Properties predicted by machine learning.

We ran ML-r2SCAN on CuZnO2 in C2/m and found that its highest magnetic moment on any atom is 0.63 Bohr magnetons.

When U2ScC2 in C2 is calculated with ML-r2SCAN, the highest magnetic moment on any atom is 0.90 Bohr magnetons.

We ran ML-r2SCAN on NaMnPdO4 in Imma and found that its highest magnetic moment on any atom is 3.30 Bohr magnetons.

We ran ML-r2SCAN on CaSrHfCoAsN2H in Pmmn and found that its highest magnetic moment on any atom is 1.35 Bohr magnetons.

We ran ML-r2SCAN on Ca3Mn3B3MoO15 in P3m1 and found that its highest magnetic moment on any atom is 3.30 Bohr magnetons.

When Sr16Ni15TiO48 in P-1 is calculated with ML-r2SCAN+U, the highest magnetic moment on any atom is 1.07 Bohr magnetons.

We ran ML-r2SCAN+U on MnZrO3 in R3c and found that its highest magnetic moment on any atom is 4.2 Bohr magnetons.

We ran ML-r2SCAN on CoNi2B2 in I4/mmm and found that its highest magnetic moment on any atom is 0.90 Bohr magnetons.

We ran ML-r2SCAN+U on GdZn7Au12O31F in Cm and found that its highest magnetic moment on any atom is 6.7 Bohr magnetons.

We ran ML-HSE06 on CoGe2O6 in P42/mnm and found that its highest magnetic moment on any atom is 0.80 Bohr magnetons.

We ran ML-PBEsol on Ca2CoRuO6 in P4/mbm and found that its highest magnetic moment on any atom is 1.93 Bohr magnetons.

We ran ML-r2SCAN+rVV10 on ScMoLaO6 in Cmmm and found that its highest magnetic moment on any atom is 0.48 Bohr magnetons.

When AcNiRu in Imma is calculated with ML-r2SCAN, the highest magnetic moment on any atom is 0.307 Bohr magnetons.

When YZr4NiGe5 in P2221 is calculated with ML-PBEsol, the highest magnetic moment on any atom is 0.158 Bohr magnetons.

When ordered Ga0.5Al1.5Ni in P6/mmm is calculated with ML-r2SCAN, the highest magnetic moment on any atom is 0.184 Bohr magnetons.

When ordered TiCo4Si0.4Sn0.6Ge in C2/m is calculated with ML-r2SCAN, the highest magnetic moment on any atom is 1.47 Bohr magnetons.